{"formula": "Na2HSc2B3N6", "sg": "P-1", "xc": "ML-r2SCAN", "K_0 [GPa]": 89}